Surrogate-model predictions for real and hypothetical materials (not simulated directly)

When MnInTeO6 in Pc is calculated with ML-r2SCAN+U and HSE06, the ε∞ is 4.51.
When Ca5N3F in I4/mcm is calculated with ML-r2SCAN, the ε∞ is 5.23.
When BCaFO₂ in Pbca is calculated with ML-r2SCAN, the r2SCAN-calculated ε_inf is 2.52.
We ran ML-r2SCANh on C₁₀H₁₂O₁₄Y₂ in P1̄ and found that its ε∞ is 2.59.
When AlGeN3 in P-31m is calculated with ML-r2SCAN, the r2SCAN-calculated ε_inf is 5.28.
When Ge₂Mg₅N₆ in Pnnm is calculated with ML-HSE06, the ε∞ is 4.57.
When trirutile FeO₆Ta₂ is calculated with ML-HSE06, the ε∞ is 4.88.
When Ge₃MnO₁₂Tl₈ in R3̄m is calculated with ML-r2SCAN, the ε∞ is 5.31.
We ran ML-r2SCANh on Sr(IO3)2 in C2/c and found that its ε∞ is 3.21.
When F₆NiPd in R3̄ is calculated with ML-r2SCAN and HSE06, the ε∞ is 3.37.
When RbLiAc2O4 in Cmcm is calculated with ML-HSE06, the ε∞ is 3.41.
We ran ML-r2SCAN+U and HSE06 on CoF₆K₂Li in Immm and found that its ε∞ is 2.24.
We ran ML-HSE06 on IO₄Tl₂Y in P4/mmm and found that its ε∞ is 5.42.
When Li2SeO4 in Pmna is calculated with ML-r2SCAN, the ε∞ is 2.55.
We ran ML-r2SCAN and r2SCAN+rVV10 on Sr6Zr2Bi6Te6Se13 in R-3m and found that its ε∞ is 10.7.
We ran ML-HSE06 on BaMgO₂ in Cmcm and found that its ε∞ is 3.37.